Fm-3m YP(100) on I-42d SiO2(001) was studied in ML-r2SCAN+rVV10 (remark: this method failed a lab check), where its work of separation equals 1.58 J m⁻².